Estimates, from a fitted model

Columns: ML-estimated Debye temperature [K]; ML-estimated Young modulus [gigapascals]
cubic Nb0.1Ta0.9 (#229) is 253, 179
Kr0.8I0.2 is 75.5, 5.9
PrNi2Ge2C is 357, 166
BaZr4Cu3O12 is 520, 219
SrAu2Sb2 is 163, 43.5
Co(YO2)2 is 460, 168
GdSnPd2 is 203, 73
BeSiAs2 is 457, 142
CBr3 is 126, 12.4
SrAs2Ir2 is 200, 83
SrZr(AsS4)2 is 240, 39.1
Ca3GaSb3 is 246, 59
La(SiRh)2 is 362, 205
P2.142Pb0.2025Sn0.0225Sb1.998Te4.644 is 164, 38.1
C6.4Mn1.6H12N8O5 is 310, 23.9
CdP is 257, 79
SrCo4B4 is 578, 267
LaSnSi3 is 333, 101
SnTeTl0.2Pb0.8Se is 175, 54
LuMn6Si6 is 624, 290
Au3Bi4Ni3 is 159, 69
Gd9Nb5S5 is 231, 95
Cd3Cr2(GeO4)3 is 450, 158
CeCu4Sn is 285, 120